Machine-learning estimates, not calculations

According to ML-HSE06, Zr on Al's site next to interstitial Cl in wurtzite AlN (P63mc) (remark: shallow levels aren't counted) has a transition level above valence band (0/-1) of 4.92 eV.